Machine-learning estimates, not calculations

Formula, Functional, Remark, Work of separation [J/m²]
Cu(100) on LiTaO₃(112̄0), surrogate r²SCAN+rVV10, this method failed a lab check: work of separation, 1
Ca₃Ti₂O₇(100) on InF₃(101̄4), surrogate r²SCAN+rVV10, -, 1.7
NdSb(100) on CeO₂(111), surrogate r²SCAN+rVV10, this method failed a lab check: work of separation, 1.2
YB₄(100) on Ti₉Se₂(010), surrogate r²SCAN+rVV10, -, 2
tetragonal MoO₂(100) on KErS₂(101̄4), surrogate r²SCAN+rVV10, this method failed a lab check: work of separation, 0.6
ThNi₂(101̄1) on Ac(111), surrogate r²SCAN+rVV10, -, 2.3
TbMg(111) on Ti₂GaN(101̄1), surrogate r²SCAN+rVV10, -, 2.4
P63/mmc Ta2AlC(0001) on Pnma BaH2(001), surrogate r²SCAN+rVV10, this method failed a lab check: work of separation, 1.4
P63/mmc Nb2GaC(10-10) on Imma BaAg2(011), surrogate r²SCAN+rVV10, -, 1.2
CuTe(001) on Sn(101), surrogate r²SCAN+rVV10, -, 0.5
ScAl₃(111) on Ti(0001), surrogate r²SCAN+rVV10, -, 3.8
Pmmn Cu3Al(100) on Pm-3m TiRe(111), surrogate r²SCAN+rVV10, -, 3.9
TaSe₃(101̄) on hexagonal YSi₂(112̄0), surrogate r²SCAN+rVV10, -, 0.5
LaZn₅(0001) on Cr₃C(010), surrogate r²SCAN+rVV10, -, 4.4
ScRh₃(100) on PtSn(101̄0), surrogate r²SCAN+rVV10, -, 3
Ti₃AlN(100) on SrNbO₃(010), surrogate r²SCAN+rVV10, -, 3.8
CoAl(110) on MoN(112̄0), surrogate r²SCAN+rVV10, -, 3.3
P4/mmm CuAu(101) on Pn-3m SiC2N4(100), surrogate r²SCAN+rVV10, this method failed a lab check: work of separation, 0.9
Ti₂GaC(0001) on IrO₂(101), surrogate r²SCAN+rVV10, -, 6.4
interface between Au(001) and CeO₂(110), surrogate r²SCAN+rVV10, this method failed a lab check: a work of adhesion's change between two substrates, 0.9
I-4 ZnGa2Te4(100) on I4/mmm Ba4Sb2O(001), surrogate r²SCAN+rVV10, -, 0.4
interface between Tl(0001) and TiB(210), surrogate r²SCAN+rVV10, "this method has passed no lab check, and failed one on pairs that react", 1.7
interface between Pb(111) and Si₂N₂O(010), surrogate r²SCAN+rVV10, this method failed its lab check, 0.8
Pm-3m Cu3Au(110) on P-4m2 Si3Ge(112) [diamond structure (110)], surrogate r²SCAN+rVV10, this method failed a lab check: work of separation, 2.6